## bismuth oxyfluoride (BiOF) in #129, oxygen on the fluorine site (O_F)
ML-DD-RSH-CAM results
remark: further charges may be stable
(-1/0) CTL above the VBM: 1.53 eV

## SrSi7N10 in Pc, Al on Si's site
ML-HSE06 results
remark: further charges may be stable
(-1/0) CTL above the VBM: 0.93 eV

## indium antimonate (InSbO4) in #14, indium on the antimony site (In_Sb)
ML-DD-RSH-CAM results
remark: further charges may be stable
(-1/0) CTL above the VBM: 1.59 eV

## TaIrSn in #216, tin vacancy (V_Sn)
ML-DD-RSH-CAM results
remark: further charges may be stable
(-1/0) CTL above the VBM: 0.79 eV

## ordered LiYTeSe0.125S0.875 in #9, lithium vacancy (V_Li)
ML-DD-RSH-CAM results
remark: further charges may be stable
(-1/0) CTL above the VBM: 0.18 eV

## Ba3P2Se8 in #14, arsenic incorporated on the selenium sublattice (As_Se)
ML-HSE06 results
remark: further charges may be stable
(-1/0) CTL above the VBM: 1.00 eV

## CuMgAlO3 in R3m, Mg on Al's site
ML-r2SCAN with HSE06 band edges results
remark: further charges may be stable
(-1/0) CTL above the VBM: 0.71 eV

## zinc germanium nitride (ZnGeN2) in #33, palladium incorporated on the germanium sublattice (Pd_Ge)
ML-HSE06 results
remark: further charges may be stable
(-1/0) CTL above the VBM: 2.01 eV

## ScAsS3 in #62, magnesium incorporated on the scandium sublattice (Mg_Sc)
ML-HSE06 results
remark: further charges may be stable
(-1/0) CTL above the VBM: 0.27 eV

## AgRhSe2 in #166, silver vacancy (V_Ag)
ML-r2SCAN with HSE06 band edges results
remark: further charges may be stable
(-1/0) CTL above the VBM: 0.05 eV

## Cu2InGaS4 in I-42m, Cu vacancy
ML-HSE06 results
remark: further charges may be stable
(-1/0) CTL above the VBM: 0.07 eV

## Si3O3N2 in #8, magnesium incorporated on the silicon sublattice (Mg_Si)
ML-r2SCAN with HSE06 band edges results
remark: further charges may be stable
(-1/0) CTL above the VBM: 1.53 eV